Machine-learning estimates, not calculations

Within ML-predicted HSE06, the nearest-neighbour configuration of the Li interstitial and F substituting for O in monoclinic HfO2 [P21/c] is found to have a complex binding energy for total charge +2 of -0.19 eV.
Within ML-HSE06, Y(i)(+3) in TiO2 [I41/amd] (anatase) is found to have a migration barrier of 1.33 eV.
Within ML-r2SCAN, the interstitial Ti atom in the +4 charge state in C [Fd-3m] (diamond-cubic) is found to have a kinetic barrier to long-range diffusion of 2.43 eV.
An interstitial vanadium atom next to a Cu dopant on a Ga site in GaAs was studied in ML-estimated DFT-HSE06, where its binding energy (neutral pair from neutral constituents, > 0 is attractive) equals 2.4 eV.
A nearest-neighbor pair of a N interstitial and an extra, interstitial Fe atom in hafnon, HfSiO4 was studied in ML-estimated HSE06 (remark: shallow levels aren't counted), where its 0/-1 charge-state transition energy above the VBM equals 4.49 eV.
Si migration by the vacancy mechanism in TiN [Fm-3m] (rock-salt, on N's site, paired with a vacancy of N) was studied in ML-r2SCAN, where its energy barrier for diffusion (excluding formation) equals 4.56 eV.
The +1 state of the As interstitial in SiC [P63mc] (4H) was studied in ML-predicted HSE06, where its kinetic barrier to long-range diffusion equals 2.48 eV.
The I_O-P_Ge complex in α-quartz GeO2 was studied in ML-estimated HSE06, where its binding energy (positive if they attract) (I_O(+1) + P_Ge(+1) → I_O–P_Ge(+2)) equals -0.72 eV.